Predictions of a model fitted to DFT for known or invented materials (not first-principles results):

With ML-r2SCAN+rVV10 with HSE06 band edges, we obtain for K(110) on NaTaO3(001) (orthorhombic perovskite structure) an Ec − EF at the interface of -0.22 eV. Calculations on K4Ga2O7 [C2] with ML-DFT-r2SCAN yield a valence-band hole effective mass of 13.6 mₑ.